Task: estimate the ML-DFT (r2SCAN) result for a (0001)-oriented hexagonal Hf3Au surface in P63/mmc.
Answer: E_vac − EF 4.2 eV